Predictions of a model fitted to DFT for known or invented materials.

We ran ML-r²SCAN+rVV10 with HSE06 band edges on monolayer Bi2Te3/AuAl2(111) (remark: this method failed a lab check) and found that its electron barrier is -0.9 eV. We ran ML-r²SCAN+rVV10 with HSE06 band edges on monolayer HfSe2 on Cu3Au(111) (remark: this method failed a lab check) and found that its electron barrier is 0.2 eV. We ran ML-r²SCAN+rVV10 with HSE06 band edges on monolayer GaS/NbN(100) (remark: this method failed a lab check) and found that its electron barrier is 0.3 eV. When monolayer ZrNCl/PtTe is calculated with ML-r²SCAN+rVV10 with HSE06 band edges (remark: this method failed a lab check), the electron barrier is 0.3 eV.